# Learned estimates of DFT results for real and hypothetical materials

Hg0.0625Mg0.9375S0.6875Se0.3125/InxGa1−xAs (x = 0.125) heterojunction on a (001) GaAs substrate / ML-HSE06 + SOC (remark: this method failed a lab check) / hole barrier from the first layer into the second: -1.94 eV
AlAs/In0.125Al0.3125Ga0.5625As heterojunction on a (001) In0.25Ga0.75As substrate / ML-HSE06 + SOC (remark: this method failed a lab check) / hole barrier from the first layer into the second: -0.38 eV
In0.875Ga0.125As0.8125P0.1875/GaAs1−xSbx (x = 0.125) heterojunction on a (001) In0.625Al0.375As substrate / ML-HSE06 + SOC (remark: this method failed a lab check) / hole barrier from the first layer into the second: -0.29 eV
GaAs1−xSbx (x = 0.6875)/GaAs1−xPx (x = 0.5625) heterojunction on a (001) GaAs substrate / ML-HSE06 + SOC (remark: this method failed a lab check) / hole barrier from the first layer into the second: 1.01 eV
Si/Ge1−xSnx (x = 0.0625) heterojunction on a (110) GaAs substrate / ML-HSE06 + SOC (remark: this method failed a lab check) / hole barrier from the first layer into the second: -0.76 eV
AlxGa1−xSb (x = 0.3125)/In0.5625Al0.4375As0.5625Sb0.4375 heterojunction on a (001) GaSb substrate / ML-HSE06 + SOC (remark: this method failed a lab check) / hole barrier from the first layer into the second: 0.35 eV
InAs1−xPx (x = 0.125)/InxAl1−xAs (x = 0.4375) heterojunction on a (001) In0.125Al0.875As substrate / ML-HSE06 + SOC (remark: this method failed a lab check) / hole barrier from the first layer into the second: 0.43 eV
GaP/In0.4375Ga0.5625As0.25P0.75 heterojunction on a (110) InP substrate / ML-HSE06 + SOC (remark: this method failed a lab check) / hole barrier from the first layer into the second: 0.07 eV
In0.375Ga0.625P0.5Sb0.5/Hg0.625Zn0.1875Mg0.1875S on InP(001) / ML-HSE06 + SOC (remark: this method failed a lab check) / hole barrier from the first layer into the second: 1.16 eV
Ge0.875Sn0.125/In0.6875Al0.3125P on Ge(110) / ML-HSE06 + SOC (remark: this method failed a lab check) / hole barrier from the first layer into the second: 1.32 eV
InP/In0.3125Al0.5625Ga0.125P on GaAs(110) / ML-HSE06 + SOC (remark: this method failed a lab check) / hole barrier from the first layer into the second: 0.50 eV
ZnxCd1−xSe (x = 0.1875)/In0.3125Al0.6875As0.125P0.875 heterojunction on a (001) GaAs substrate / ML-HSE06 + SOC (remark: this method failed a lab check) / hole barrier from the first layer into the second: 0.01 eV
Si1−xGex (x = 0.5625)/Si1−xGex (x = 0.59375) heterojunction on a (001) Ge substrate / ML-HSE06 + SOC (remark: this method failed a lab check) / hole barrier from the first layer into the second: -0.02 eV
GaSb/GaAs1−xSbx (x = 0.6875) heterojunction on a (001) InAs substrate / ML-HSE06 + SOC (remark: this method failed a lab check) / hole barrier from the first layer into the second: 0.06 eV
InxAl1−xP (x = 0.375)/Zn0.8125Cd0.1875S0.5625Se0.4375 heterojunction on a (110) GaAs substrate / ML-HSE06 + SOC (remark: this method failed a lab check) / hole barrier from the first layer into the second: 0.48 eV
InxGa1−xAs (x = 0.1875)/InxGa1−xAs (x = 0.0625) heterojunction on a (001) GaP substrate / ML-HSE06 + SOC (remark: this method failed a lab check) / hole barrier from the first layer into the second: 0.06 eV
GaSb/In0.0625Al0.9375As0.3125Sb0.6875 heterojunction on a (001) InAs substrate / ML-HSE06 + SOC (remark: this method failed a lab check) / hole barrier from the first layer into the second: 0.56 eV
InP/InxGa1−xAs (x = 0.125) heterojunction on a (001) AlP substrate / ML-HSE06 + SOC (remark: this method failed a lab check) / hole barrier from the first layer into the second: -0.37 eV
InAs1−xPx (x = 0.8125)/Hg0.4375Zn0.25Mg0.3125Se heterojunction on a (001) GaAs0.3125Sb0.6875 substrate / ML-HSE06 + SOC (remark: this method failed a lab check) / hole barrier from the first layer into the second: 0.39 eV
CdTe/MgS0.25Se0.75 on AlAs0.25Sb0.75(001) / ML-HSE06 + SOC (remark: this method failed a lab check) / hole barrier from the first layer into the second: 1.90 eV
InAs1−xPx (x = 0.8125)/GaAs heterojunction on a (001) In0.5625Al0.4375As substrate / ML-HSE06 + SOC (remark: this method failed a lab check) / hole barrier from the first layer into the second: -0.49 eV
AlSb/In0.25Ga0.75As0.375Sb0.625 on GaSb(001) / ML-HSE06 + SOC (remark: this method failed a lab check) / hole barrier from the first layer into the second: -0.31 eV
MgxZn1−xO (x = 0.0625)/InxAl1−xN (x = 0.125) heterojunction on a (0001) AlN substrate / ML-HSE06 + SOC (remark: this method failed a lab check) / hole barrier from the first layer into the second: 0.56 eV
InxGa1−xP (x = 0.625)/Sn heterojunction on a (001) Ge substrate / ML-HSE06 + SOC (remark: this method failed a lab check) / hole barrier from the first layer into the second: -0.97 eV
CdxMg1−xS (x = 0.625)/AlxGa1−xAs (x = 0.3125) heterojunction on a (110) Ge substrate / ML-HSE06 + SOC (remark: this method failed a lab check) / hole barrier from the first layer into the second: -1.66 eV
Zn0.4375Cd0.5625Se/AlP on InP(110) / ML-HSE06 + SOC (remark: this method failed a lab check) / hole barrier from the first layer into the second: -0.29 eV
InxGa1−xAs (x = 0.4375)/GaP1−xSbx (x = 0.125) heterojunction on a (110) GaAs substrate / ML-HSE06 + SOC (remark: this method failed a lab check) / hole barrier from the first layer into the second: 0.29 eV
Al0.8125Ga0.1875As0.5625P0.4375/AlP heterojunction on a (001) GaAs substrate / ML-HSE06 + SOC (remark: this method failed a lab check) / hole barrier from the first layer into the second: 0.31 eV
InxGa1−xP (x = 0.5)/Hg0.0625Zn0.9375Se0.9375Te0.0625 heterojunction on a (001) GaAs substrate / ML-HSE06 + SOC (remark: this method failed a lab check) / hole barrier from the first layer into the second: 0.16 eV
GaSb/InxGa1−xSb (x = 0.125) heterojunction on a (001) Al0.9375Ga0.0625Sb substrate / ML-HSE06 + SOC (remark: this method failed a lab check) / hole barrier from the first layer into the second: 0.01 eV
In0.75Al0.0625Ga0.1875P/InxAl1−xP (x = 0.5) heterojunction on a (001) GaAs substrate / ML-HSE06 + SOC (remark: this method failed a lab check) / hole barrier from the first layer into the second: 0.34 eV
InxGa1−xAs (x = 0.25)/In0.125Al0.0625Ga0.8125As heterojunction on a (001) In0.375Al0.625As substrate / ML-HSE06 + SOC (remark: this method failed a lab check) / hole barrier from the first layer into the second: -0.01 eV